the interface of Al$_{0.1875}$Ga$_{0.8125}$As$_{0.4375}$P$_{0.5625}$ with Si$_{0.59375}$Ge$_{0.28125}$Sn$_{0.125}$, pseudomorphic on Si$_{0.5}$Ge$_{0.5}$(110) was studied in ML-HSE06+SOC (remark: this method failed a lab check), where its CBO (Si$_{0.59375}$Ge$_{0.28125}$Sn$_{0.125}$ relative to Al$_{0.1875}$Ga$_{0.8125}$As$_{0.4375}$P$_{0.5625}$) equals -0.52 eV.
Within ML-HSE06+SOC, In0.625Ga0.375As/InAs on GaSb(001) (remark: this method failed a lab check) is found to have a CBO (InAs relative to In$_{0.625}$Ga$_{0.375}$As) of -0.03 eV.
Within ML-HSE06+SOC, the interface of Si with Si, pseudomorphic on Si$_{0.5}$Ge$_{0.5}$(001) (remark: this method failed a lab check) is found to have a CBO (second layer relative to the first layer) of 0.00 eV.
Within ML-HSE06+SOC, the interface of In$_{0.375}$Al$_{0.25}$Ga$_{0.375}$N with InGaN (In content 18.75%), pseudomorphic on GaN(0001) (remark: this method failed a lab check) is found to have a CBO (In$_{0.1875}$Ga$_{0.8125}$N relative to In$_{0.375}$Al$_{0.25}$Ga$_{0.375}$N) of 0.14 eV.
MgS0.3125Te0.6875/GaSb on MgS0.3125Te0.6875(001) was studied in ML-HSE06+SOC (remark: this method failed a lab check), where its CBO (GaSb relative to MgS$_{0.3125}$Te$_{0.6875}$) equals -0.64 eV.
the interface of As$_{0.1875}$Ge$_{0.8125}$ with SiGe (Ge content 53.125%), pseudomorphic on Si$_{0.25}$Ge$_{0.75}$(001) was studied in ML-HSE06+SOC (remark: this method failed a lab check), where its CBO (Si$_{0.46875}$Ge$_{0.53125}$ relative to As$_{0.1875}$Ge$_{0.8125}$) equals -0.25 eV.
the interface of InAsSb (Sb content 12.5%) with AlGaSb (Al content 87.5%), pseudomorphic on GaSb(001) was studied in ML-HSE06+SOC (remark: this method failed a lab check), where its CBO (Al$_{0.875}$Ga$_{0.125}$Sb relative to InAs$_{0.875}$Sb$_{0.125}$) equals 1.39 eV.
Within ML-HSE06+SOC, the interface of AlAsSb (Sb content 68.75%) with GaAsP (P content 81.25%), pseudomorphic on GaAs(001) (remark: this method failed a lab check) is found to have a CBO (GaAs$_{0.1875}$P$_{0.8125}$ relative to AlAs$_{0.3125}$Sb$_{0.6875}$) of 0.17 eV.
Within ML-HSE06+SOC, the interface of SiGe (Ge content 90.625%) with GaAsP (P content 6.25%), pseudomorphic on GaAs(001) (remark: this method failed a lab check) is found to have a CBO (GaAs$_{0.9375}$P$_{0.0625}$ relative to Si$_{0.09375}$Ge$_{0.90625}$) of 0.02 eV.
the interface of In$_{0.25}$Ga$_{0.75}$As$_{0.25}$Sb$_{0.75}$ with InAlAs (In content 25%), pseudomorphic on InP(001) was studied in ML-HSE06+SOC (remark: this method failed a lab check), where its CBO (In$_{0.25}$Al$_{0.75}$As relative to In$_{0.25}$Ga$_{0.75}$As$_{0.25}$Sb$_{0.75}$) equals 0.27 eV.
Within ML-HSE06+SOC, the interface of AlGaAs (Al content 43.75%) with MgSSe (Se content 50%), pseudomorphic on GaAs(110) (remark: this method failed a lab check) is found to have a CBO (MgS$_{0.5}$Se$_{0.5}$ relative to Al$_{0.4375}$Ga$_{0.5625}$As) of -0.03 eV.
the interface of ZnCdSe (Zn content 37.5%) with GaAsP (P content 43.75%), pseudomorphic on Ge(001) was studied in ML-HSE06+SOC (remark: this method failed a lab check), where its CBO (GaAs$_{0.5625}$P$_{0.4375}$ relative to Zn$_{0.375}$Cd$_{0.625}$Se) equals 0.61 eV.